Approximate values: calculated results with some random noise added.

As for B for Si in plane 4 (site 1, with 4 Si as neighbours) at a contact of amorphous Ti0.50Si0.50 on Si, wide sample 1, the shift of the electron barrier with approximate r2SCAN (VASP, unrelaxed) comes out at about 0.3 eV.
For substitutional Ge on the Al or Ga site at the Al$_{0.5}$Ga$_{0.5}$As/GaAs(001) heterointerface (1.56×10¹⁴ cm⁻²), the approximate r2SCAN meta-GGA energy relative to the main interface site (in place of Ga, in the eighth atomic layer of GaAs) is 0.0 eV.
In this work, the segregation energy (from the interior of GaAs) for Te in place of As or P at the interface of In0.5Ga0.5P on GaAs(001) (1.56×10¹⁴ per cm²) at the approximate r2SCAN meta-GGA level is about -0.03 eV.
The value we adopt for the approximate r2SCAN meta-GGA top of the highest hop in which the guest moves of vacancy-assisted diffusion of substitutional Se on Si sites in 4H-SiC (P6$_3$mc, q=+1, unpaired electrons: 1) is about 5.97 eV.
When the $\mathrm{V_{Hf}}$ defect in polar orthorhombic HfO$_2$ (Pca2$_1$) (remark: the host may rearrange around v_Hf(-1); v_Hf can rearrange into a lower defect) is treated with approximate HSE06 hybrid DFT, the transition level above valence band (-1/-2) is about 1.6 eV.
Within the approximate r2SCAN meta-GGA approximation, the energy relative to the main interface site (in place of Si, in the first atomic layer of Si) for Se in place of Ge or Si at the interface of Ge on Si(110) (1.59×10¹⁴ per cm²) takes the value 0.2 eV.
Here the hole barrier for ZrRu(110)/AlSb(110) (remark: this method failed a lab check: a barrier's change between two metals on one substrate) is given by approximate r2SCAN+rVV10 with HSE06 band edges as 0.55 eV.
We report the approximate r2SCAN meta-GGA migration barrier (in all three dimensions) for vacancy-assisted diffusion of substitutional Li on Zn sites in ZnSe (q=-3) (remark: The guest and the vacancy have formal charges of one sign, so they may repel, and be kept together only by the definition) as 1.16 eV.
The binding energy (positive if they attract) (Si_C(0) + H_i(0) → Si_C–H_i(0)) obtained with approximate HSE06 hybrid DFT for the ($\mathrm{Si_{C}}$–$\mathrm{H_{i}}$) defect complex in cubic diamond (C) (remark: Si_C–H_i(0) is lower with its parts further apart) is about -0.2 eV.
